All values below are estimates from a machine-learned model of what the named method would give, not calculations or measurements. Some random noise has been added.

Applied to a single Mo interstitial sitting between the Cu film and the Ge(110) surface (remark: an idealized interface), ML-r2SCAN gives the segregation energy (dopant energy at the best interface site minus that inside the semiconductor) as about -2.3 eV.
With exchange and correlation described by ML-r2SCAN, the relaxed separation work (lower of the values for leaving the impurity on the film or on the substrate) for the Cd(0001)-on-LiNbO3(11-20) (lithium niobate structure) interface carrying an amount of B equivalent to 0.18 ML (remark: not checked against measurements) is 0.1 J/m2.
Estimated pair binding strength (energy by which the neutral pair lies below its separate neutral constituents) for interstitial C with Ta substituting for Sr as its nearest neighbour in tetragonal SrTiO3 (ML-HSE06): 4.6 eV.
Based on ML-HSE06, the total neutral-cluster binding energy for the ZnTe3V cluster in silicon is estimated at 10.56 eV.
For a dopant-vacancy complex of composition Se2V in Ge (Fd-3m) after capturing the Li interstitial, the trapping energy (energy released when the neutral cluster binds one more neutral interstitial) at the ML-HSE06 level of theory is 1.8 eV.
Based on ML-HSE06, the pair dissociation energy (energy needed to split the neutral pair into isolated neutral defects) for the first-neighbour pair formed by one Ru atom in place of a host Zn atom and Cl on the Te sublattice in zinc-blende ZnTe is estimated at about 0.39 eV.
Within ML-HSE06, the association energy (energy released on pairing, with all species neutral) for the first-neighbour pair formed by the Mg-on-Ga substitution and one Ni atom in place of a host Ga atom in zinc-blende GaAs comes to 0.3 eV.
Our ML-r2SCAN estimate of the interfacial work of separation (both surfaces relaxed, impurity retained by the one that binds it more strongly) for the Bi(0001)/MnP-type NiSi(210) junction incorporating a sheet density of 2.1e14 H atoms per cm² (remark: not checked against measurements) is 0.7 J/m².
At the ML-r2SCAN+rVV10 level, the interfacial work of separation for the Mg(0001)/MgO(001) (rock salt structure) interface with an amount of S equivalent to 2/3 ML (remark: this method failed a lab check: a work of adhesion's change between two substrates) is 0.49 J/m².
We report the ML-r2SCAN relaxed work of separation (cost per unit area of detaching the film, with the impurity on the more favourable face) for a layer of Sn(100) on a substrate of niobium monoxide-type NbO(110) with 1.2e15 Cl atoms per square centimetre sandwiched between them (remark: not checked against measurements) as 0.3 J/m².
ML-HSE06 puts the interstitial trapping energy (energy before capture minus energy after, neutral charge states throughout) for germanium containing the Ag interstitial attached to a dopant-vacancy complex of composition S4V at about 1.8 eV.
In the ML-HSE06 description of the first-neighbour pair formed by a single Zn atom replacing Ge and the Ga_Ge substitutional defect in Ge, the binding energy (energy released when two neutral defects form a neutral pair) is 0.2 eV.
The entry for Al at an interstitial site and one C atom in an interstitial position side by side in SiGe, ordered as zinc blende (the real alloy is random) records the ML-HSE06 defect binding energy (pair and separate parts all uncharged, positive means bound) as about 1.97 eV.
At the ML-r2SCAN level, the minimum segregation energy (interface minus semiconductor interior, at the most favourable site) for a single Cu interstitial at the junction of Eu (bcc) and Si(001) (remark: an idealized interface) is about -3.5 eV.
